ML-r²SCAN gives rhombohedral Ga₂Be₄Ni₃ (R3m) a resistivity at 300 K of 11.8 μΩ cm. ML-r²SCAN predicts that K2MgAg2 (Immm) has a resistivity at 300 K of 15.0 μΩ cm. ML-PBEsol+SOC gives orthorhombic Zr₃TePSe₂ (Imm2) a resistivity at 300 K of 53 μΩ cm. ML-r²SCAN gives orthorhombic Pt₆Sr₅ (Cmmm) a resistivity at 300 K of 24.9 μΩ cm. ML-PBEsol+SOC gives rhombohedral MgPdCa₂ (R3m) a resistivity at 300 K of 13.9 μΩ cm. ML-r²SCAN predicts that Sm2PdH2 (P63/mmc) has a resistivity at 300 K of 52 μΩ cm. ML-r²SCAN predicts that orthorhombic ZnPa₃O (Cmcm) has a resistivity at 300 K of 63 μΩ cm. ML-r²SCAN gives VHf3Se4 (Pm-3m) a resistivity at 300 K of 59 μΩ cm. ML-r²SCAN predicts that trigonal In₇Li (P3m1) has a resistivity at 300 K of 20.3 μΩ cm. ML-PBEsol+SOC predicts that LaSn (P63/mmc) has a resistivity at 300 K of 72 μΩ cm. ML-r²SCAN predicts that Sc2MoGe2 (P4/mbm) has a resistivity at 300 K of 51 μΩ cm. ML-r²SCAN gives tetragonal Pb₄Sn₂Nb₃Lu₆O₁₂ (P4/mmm) a resistivity at 300 K of 32.8 μΩ cm. ML-GGA-PBEsol gives monoclinic TiCrLa₃N₆ (Cm) a resistivity at 300 K of 123 μΩ cm. ML-r²SCAN gives Ga6Si2RuRh7 (Im-3m) a resistivity at 300 K of 12.8 μΩ cm. ML-r²SCAN gives Mn4NbC4 (I4/m) a resistivity at 300 K of 67 μΩ cm. ML-r²SCAN gives rhombohedral Ga₄CrMg₄Sr₃Ge₄ (R3m) a resistivity at 300 K of 63 μΩ cm.